Surrogate-model predictions for possibly hypothetical materials (not calculations)

Formula	Space group	Theory	net magnetization [μ_B/atom]
ZnCoTa	R-3m, rhombohedral	ML-r2SCAN	0.001
PbRb2Cl6	Fm-3m, cubic	ML-r2SCAN+rVV10	0.000